Surrogate-model predictions

| Compound | Case | Method | Remark | Transition level above valence band (+4/+3) [eV] |
|---|---|---|---|---|
| m-HfO2 | N on O's site next to N on O's site | ML-estimated HSE06 | shallow levels aren't counted | 1.28 |